ML-r2SCAN with HSE06 band edges gives Sb-site Ge (Ge$_{Sb}$) in skutterudite IrSb$_{3}$ (remark: further charges may be stable) a transition level above valence band (0/-1) of 0.00 eV.

ML-r2SCAN+rVV10 predicts that a film of tetragonal Y$_{2}$BiO$_{2}$(001) on half-Heusler YPtSb(100) (remark: this method failed a lab check) has a work of separation of 2.07 J/m².

ML-r2SCAN predicts that Cs2RbScF6 (Fm-3m) has a mean electron mass of 0.56 m_e.

ML-r2SCAN predicts that SrCa$_{3}$Y$_{2}$Sb$_{8}$Cu$_{3}$Te$_{6}$ (Cmmm) has an energy of formation of -0.95 eV/atom.

ML-r2SCAN+rVV10 predicts that a film of palmierite-type Ba$_{3}$V$_{2}$O$_{8}$(0001) on tetragonal Ca$_{4}$As$_{2}$O(001) (remark: this method failed a lab check) has a work of separation of 0.71 J/m².

ML-r2SCAN gives GaSn$_{2}$O$_{3}$(BO$_{3}$) (P2$_{1}$/c) a shear modulus of 51 GPa.

ML-r2SCAN predicts that HoHfCo (Pnma) has an energy of formation of -0.14 eV/atom.

ML-r2SCAN, quasi-harmonic to first order predicts that Zr$_{2}$Se$_{2}$S (Immm) has a mean linear thermal expansion at 300 K by r2SCAN of 10.8 10⁻⁶/K.

ML-RPBE predicts that the (11$\bar{3}$) facet of PrPt$_{2}$Al$_{3}$ (C2/m) has an adsorption energy of OH by RPBE of -1.44 eV.

ML-r2SCAN+rVV10 gives amorphous Pb$_{0.76}$Al$_{0.15}$La$_{0.09}$O$_{x}$ (remark: a learned potential made the glass) a density of 7.45 g/cm³.

ML-r2SCAN with HSE06 band edges predicts that O-site Cu (Cu$_{O}$) in TeO$_{2}$ (P2$_{1}$2$_{1}$2$_{1}$) (remark: further charges may be stable) has a transition level above valence band (+1/0) of 2.41 eV.

ML-r2SCAN, from the Fermi surface gives LaAl2Ga2GeRu6N3 (P1) a mean plasma frequency of 2.16 eV.

ML-r2SCAN with HSE06 band edges predicts that the H_O defect in hexagonal BaNiO3 (P63/mmc) (in the growth environment that most promotes this defect) (remark: further charges may be stable) has a formation energy with Fermi level in mid gap of 0.73 eV.

ML-r2SCAN gives Ir in dilute solid solution in Al (P6$_{3}$/mmc) a heat of solution from its element of -2.19 eV.

ML-r2SCAN gives amorphous Si$_{0.44}$Fe$_{0.28}$Zr$_{0.16}$B$_{0.12}$ (remark: a learned potential made the glass) a formation energy of -0.21 eV/atom.

ML-r2SCAN predicts that In$_{8}$Ga$_{8}$PN$_{15}$ (I4$_{1}$32) has a static permittivity of 12.4.